RbK2Gd(VO4)2 (space group P-3m1) by ML-r2SCAN → m<sub>h</sub> 4 m₀
junction between GaP<sub>0.3125</sub>As<sub>0.6875</sub> and In<sub>0.375</sub>Al<sub>0.625</sub>As<sub>0.5625</sub>P<sub>0.4375</sub>, coherently strained to (001)-oriented GaP<sub>0.75</sub>Sb<sub>0.25</sub> by ML-HSE06 with spin–orbit coupling (remark: this method failed a lab check) → barrier height for holes going from GaAs<sub>0.6875</sub>P<sub>0.3125</sub> to In<sub>0.375</sub>Al<sub>0.625</sub>As<sub>0.5625</sub>P<sub>0.4375</sub> 0.3 eV
(110) orthorhombic ThScNi surface (space group #46) by ML-PBEsol → WF 3.1 eV
SrGd2MgO5 (space group Immm), (112) surface by ML-r2SCAN+U → ionization potential (IP) 5.3 eV
amorphous Si<sub>30.2</sub>Ba<sub>5.8</sub>Al<sub>2.7</sub>O<sub>43.5</sub>N<sub>17.8</sub> by ML-r2SCAN+rVV10 (remark: a learned potential made the glass) → density (d) 3.2 g cm⁻³
tetragonal Ti<sub>5</sub>Ga<sub>3</sub> (space group #140), neutral vacancy on the gallium sublattice, gallium-rich environment by ML-r2SCAN → defect formation enthalpy ΔH<sub>f</sub> 2.9 eV
tetragonal Ba<sub>2</sub>Au<sub>4</sub>In<sub>3</sub>Sn (space group #115) by ML-r2SCAN → plasma frequency ω<sub>p</sub> 4.2 eV
ScGe (111) [Cmcm]/B<sub>6</sub>As (10-11) [R-3m] by ML-r2SCAN+rVV10 with HSE06 band edges (remark: this method failed a lab check) → n-type SBH 1.4 eV